These notes report only estimates from a machine-learned model of what the named methods would give, not calculations or measurements. Some random noise has been added.

For a system consisting of an interface holding S at a coverage of 1.43 ML between Sb(0001) and Pd2Si(11-21) (remark: this method has passed no lab check, and failed one on pairs that react), the ML-estimated r2SCAN+rVV10 relaxed work of separation (impurity left on the energetically preferred surface) is 0.5 J/m².
Modelling Os(0001) on Nb2O5(110) with O at an areal density of 13.6 nm^-2 trapped beneath the film (remark: this method failed a lab check: a work of adhesion's change between two substrates) with ML-estimated r2SCAN+rVV10, one finds that the relaxed work of separation (impurity left on the energetically preferred surface) is about 0.6 J/m².
Q: What is the ML-estimated r2SCAN meta-GGA relaxed separation work (lower of the values for leaving the impurity on the film or on the substrate) for Ta(110) in contact with bixbyite-type In2O3(110) across an interface containing F at 1/4 monolayer coverage (remark: not checked against measurements)? A: about 2.52 J/m².
We consider the W interstitial placed at the IrGe-on-Si(111) interface (remark: an idealized interface), for which the ML-estimated r2SCAN meta-GGA segregation energy per atom (most stable interface position minus a position inside the semiconductor) is -2.3 eV.
Within ML-estimated r2SCAN meta-GGA, the segregation energy per dopant atom for one Li atom in an interstitial position where Cu (fcc) meets Si(111) (remark: an idealized interface) comes to -0.22 eV.
Entry for Ag on Si's site next to interstitial Pt in zinc-blende SiGe (F-43m, an ordered alloy): ML-estimated HSE06 hybrid DFT pair binding energy for neutral pair from neutral constituents (positive if bound) = about 1.54 eV.
Turning to Cu(001) bonded to N-ended tungsten carbide-type TaN(10-12) with a sheet density of 1.4e15 C atoms per cm² in between (remark: not checked against measurements), the ML-estimated r2SCAN meta-GGA interfacial work of separation amounts to about 1.7 J/m².
With exchange and correlation described by ML-estimated r2SCAN meta-GGA, the relaxed separation work (lower of the values for leaving the impurity on the film or on the substrate) for the interface between Rh(001) and PdCoO2(01-12) containing N at 0.42 monolayer coverage (remark: not checked against measurements) is 1.1 J/m².
The ML-estimated r2SCAN meta-GGA number for the relaxed separation work (lower of the values for leaving the impurity on the film or on the substrate) of the Ba(110)/Ta2Si(112) interface after the addition of 6.9e14 atoms/cm² of H (remark: not checked against measurements) is about 1.71 J/m².
ML-estimated r2SCAN+rVV10 relaxed adhesion energy (work per area to split the interface, minimized over which surface keeps the impurity) for polar orthorhombic hafnia-type ZrO2(210) covered first with Al at an areal density of 13.8 nm^-2 and then with Mo(110) (remark: this method failed a lab check: a work of adhesion's change between two substrates): 1.5 J/m².
